amorphous ZrO2 with a crystalline Pt3AlN4 overlayer
functional: ML-r²SCAN
remark: a learned potential made the glass
work of separation with slabs frozen at the interface geometry: 2.30 J m⁻²